| Formula | Space group | Case | Method | Result |
|---|---|---|---|---|
| Bi2HgSe4 | C2/m | - | ML-r2SCAN+rVV10 | effective mass of holes 0.61 m₀ |
| Hf5TaGe4 | P4/m | (110) facet | ML-DFT (r2SCAN) | vacuum work function 4.27 eV |